ML-r²SCAN predicts that Sc5Sn3 on GaAs(001) has an interface energy of -0.7 J/m².
ML-r²SCAN predicts that YAu on Si(110), with segregated Sb has an interface energy of 0.3 J/m².
ML-r²SCAN predicts that the N-terminated diamond (110)–ErPt2 interface has an interface energy of 5.0 J/m².
ML-r²SCAN gives Rh on AlN(000-1) an interface energy of 2.3 J/m².
ML-r²SCAN gives the BP (001)–CoZn13 interface an interface energy of 1.1 J/m².
ML-r²SCAN predicts that the CdSe (0001)–TiCu interface has an interface energy of -0.5 J/m².
ML-r²SCAN gives the In2AsP (001)–LaPd5 interface an interface energy of -0.3 J/m².
ML-r²SCAN gives the CdSe (0001)–TaIr interface an interface energy of 1.0 J/m².
ML-r²SCAN predicts that the β-Ga2O3 (100)–Fe3Pt interface has an interface energy of 2.4 J/m².
ML-r²SCAN gives the AlAs (001)–Pd3Pb interface an interface energy of 0.3 J/m².
ML-r²SCAN predicts that the Ge (100)–PtZn interface has an interface energy of 0.7 J/m².
ML-r²SCAN predicts that the AlGaSb2 (001)–AuAl2 interface has an interface energy of 0.8 J/m².
ML-r²SCAN predicts that the InAlAs2 (001)–Fe2P interface has an interface energy of 2.0 J/m².
ML-r²SCAN predicts that the GaN (10-10)–Au2Ga interface has an interface energy of 0.9 J/m².
ML-r²SCAN gives the ZnTe (001)–TaGe2 interface an interface energy of 1.3 J/m².
ML-r²SCAN gives the H-terminated diamond (110)–ScNiSi interface an interface energy of 0.7 J/m².
ML-r²SCAN predicts that the Si (111)–YZn3 interface, with Zr segregation has an interface energy of 0.1 J/m².
ML-r²SCAN predicts that Ru on 6H-SiC(0001) has an interface energy of 1.4 J/m².
ML-r²SCAN gives the AlGaSb2 (001)–Mo3Si interface an interface energy of 1.5 J/m².
ML-r²SCAN predicts that the AlGaAs2 (001)–Li interface has an interface energy of -2.4 J/m².
ML-r²SCAN predicts that Co2B on CdS(000-1) has an interface energy of 1.6 J/m².
ML-r²SCAN predicts that the GaN (000-1)–TaNi3 interface has an interface energy of 2.0 J/m².
ML-r²SCAN gives the CdSe (0001)–PtBi2 interface an interface energy of 0.5 J/m².
ML-r²SCAN predicts that the O-terminated diamond (100)–MoB interface has an interface energy of -0.9 J/m².
ML-r²SCAN predicts that the GaN (10-10)–Ni2Ge interface has an interface energy of 1.7 J/m².
ML-r²SCAN gives the 6H-SiC (0001)–Ni3Sn4 interface an interface energy of 1.6 J/m².
ML-r²SCAN gives the diamond (110)–RuGa interface an interface energy of 3.8 J/m².
ML-r²SCAN gives the CdS (0001)–Sc5Sn3 interface an interface energy of -1.8 J/m².
ML-r²SCAN gives the ZnO (000-1)–IrSi interface an interface energy of 0.4 J/m².
ML-r²SCAN predicts that PtSn2 on diamond(110) has an interface energy of 4.4 J/m².
ML-r²SCAN predicts that CaPb3 on Si(110) has an interface energy of 0.7 J/m².
ML-r²SCAN gives the InGaP2 (110)–Mg2Y interface an interface energy of -1.4 J/m².